Within ML-r²SCAN, quasi-harmonic to first order, TiPdB in Cmcm, #63 is found to have a mean linear thermal expansion coefficient at 300 K from r2SCAN of 8.6 ppm/°C.

Mn9InNi4Pt36Au2 in P4/mmm was studied in ML-r2SCAN meta-GGA, where its bulk modulus K equals 223 GPa.

Within ML-r²SCAN+rVV10, RhO26N27 in Cm is found to have an E_f of -0.09 eV atom⁻¹.

Within ML-r²SCAN+rVV10, P6/mmm SrPd5(0001) on P-4m2 AlInAs2(100) [zincblende (110)], fit 4 (remark: this method failed a lab check) is found to have an interface separation energy of 2.60 J m⁻².